{"formula": "hexagonal CaAgP(10-10)/hexagonal CdS(10-10) stack", "xc": "ML-r²SCAN+rVV10", "remark": "this method failed a lab check", "work of separation [J/m²]": 1.1}